Properties predicted by machine learning (not simulated directly):

We ran ML-r2SCAN on the (001) TmSn3Zn9 surface (C2/m) and found that its r²SCAN adsorption energy of F is -1.13 eV.

We ran ML-RPBE on the (101) surface of KBeCl2F (Pnma) and found that its ΔE_H (RPBE) is 1.82 eV.

When the (001) HfMn4C4 surface (I4/m) is calculated with ML-r2SCAN, the r²SCAN adsorption energy of S is -1.92 eV.

When the (100) gallium nitride surface (F-43m) is calculated with ML-r2SCAN, the r²SCAN adsorption energy of COOH is -1.82 eV.

When the (101) HfTaCr surface (Imma) is calculated with ML-RPBE, the ΔE_O (RPBE) is -2.88 eV.

We ran ML-r2SCAN on the (001) In3C2 surface (Pmmm) and found that its r²SCAN adsorption energy of COOH is -0.41 eV.

We ran ML-RPBE on the (102) ZrGaGe2 surface (P4/nmm) and found that its DFT-RPBE CO adsorption energy is -0.83 eV.

We ran ML-r2SCAN on the (113) YPd6ThSe4S4 surface (P2/m) and found that its r²SCAN adsorption energy of O is 0.15 eV.